{"compound": "MgUF6", "space_group": "P-1", "method": "ML-r2SCAN+U", "remark": "without LO-TO splitting", "highest-frequency Γ mode without LO–TO splitting [cm-1]": 566}
{"compound": "amorphous Si–B–C–N (7 at.% Si, 32 at.% B, 55 at.% C and 6 at.% N, mass density 2.937 g cm⁻³)", "method": "ML-r2SCAN meta-GGA", "remark": "a learned potential made the glass", "DC dielectric constant": 14.1}
{"compound": "hexagonal Ti3Mn5P4(11-20) slab", "space_group": "P6_3/m", "method": "ML-RPBE", "RPBE adsorption energy of C [eV]": 1.48}
{"compound": "Rb2FrHoF6", "space_group": "P21/c", "system": "neutral Fr vacancy, Fr-rich", "method": "ML-r2SCAN meta-GGA", "formation enthalpy [eV]": 7.09}